crystal  symmetry  case  theory  remark  result
amorphous W69Ti18Hf13 oxide  -  -  ML-r2SCAN+rVV10  a learned potential made the glass  mass density 5.51 g/cm³
Ga2Ir2Zr(113)  P4/nmm, #129  -  an ML model of the study of adsorption in HSE06+D4 (starting from r2SCAN's structures)  -  energy change on oxygen adsorption using the HSE06 hybrid functional with Grimme's D4 dispersion -1.18 eV
Cs4TeI2  Cmce  -  ML-r2SCAN meta-GGA  -  ΔHf -1.49 eV/atom
WCdBa2O6(310)  C2/m, #12  -  ML-r2SCAN+U  -  surface formation energy 1.00 J/m²
Li2CrVO4  C2/m  -  ML-HSE06 hybrid DFT  -  estimated bandgap energy 2.73 eV
ZnSc3C  R-3c, #167  -  ML-r2SCAN meta-GGA  -  B0 93 GPa
LaC2 on GaAs(001)  -  -  ML-r2SCAN meta-GGA  -  specific interfacial energy -0.48 J/m²
Hf0.7Sc0.3O1.13N0.48 on 4H-SiC  -  -  ML-r2SCAN with hybrid band edges  a learned potential made the glass; this method failed a lab check  conduction-edge offset (barrier for electrons) 0.13 eV
SnMgS3  R3c, #161  -  ML-DFT (PBEsol)  -  B0 73 GPa
CaY3Mg8  P3m1  neutral Y vacancy, Y-rich  ML-r2SCAN meta-GGA  -  E_form 2.04 eV
junction between Ga0.6875In0.3125P and Cd0.8125Hg0.1875S, coherently strained to (001)-oriented Al0.5625Ga0.4375As  -  -  ML-HSE06 + SOC  this method failed a lab check  conduction-band edge of Hg0.1875Cd0.8125S above that of In0.3125Ga0.6875P -1.00 eV
AuCu/silicon (001) contact, with B segregation  -  -  ML-r2SCAN meta-GGA  -  specific interfacial energy 0.83 J/m²
hafnium disulfide monolayer contacted by rhenium (0001)  -  -  ML-r2SCAN+rVV10 with HSE06 band edges  this method failed a lab check  n-type Schottky barrier height 0.32 eV
AlPdCa4  C2/c, #15  -  ML-r2SCAN meta-GGA  -  Drude plasma energy ħΩ_p 2.59 eV
Pt4Cu3Sc3Mg2  Cmcm, #63  -  ML-r2SCAN meta-GGA  -  ρ(300 K) 20.4 uOhm cm
Ti5P8PtW8O56  P-1, #2  for T = 300 K  ML-r2SCAN+U  -  phonon thermal conductivity of the isotopically pure crystal 2.04 W m-1 K-1
TiCuKSe3  P21/m, #11  -  ML-r2SCAN and r2SCAN+rVV10  -  high-frequency dielectric constant 9.8
Pd2MnNb3  P63/mmc  (10-13) surface  ML-RPBE  -  RPBE ΔE_ads(*O) -2.15 eV
Pd4ZnMn3Mg3Gd(11-20)  P3m1, #156  -  ML-r2SCAN meta-GGA  -  surface formation energy 1.25 J/m²
scheelite-type ZnSrF4  -  chlorine incorporated on the fluorine sublattice  ML-HSE06 hybrid DFT  further charges may be stable  (+/0) donor level above the valence band 1.58 eV
AsFeO4  I41/a, #88  temperature: 300  ML-r2SCAN meta-GGA  -  isotope-pure κph at T = 300 K, averaged over directions (BTE, r2SCAN) 6.3 W m-1 K-1
junction between NaSb0.5Ta0.5O3 and silver antimonate, coherently strained to (001)-oriented NaNb0.75Sb0.25O3  -  -  an ML model of a dielectric-dependent hybrid + SOC  this method failed a lab check  valence-band edge of NaTa0.5Sb0.5O3 above that of AgSbO3 -1.39 eV
Mo6TiGe(001)  P4/mmm, #123  -  ML-RPBE  -  RPBE ΔE_ads(*H) -0.64 eV
amorphous SiO2/HfO2 stack with an oxide layer whose cations are 50% niobium and 50% titanium  -  -  ML-r2SCAN meta-GGA  a learned potential made the glass; this method failed a lab check; the HfO2 is largely crystalline  change in threshold voltage -0.164 V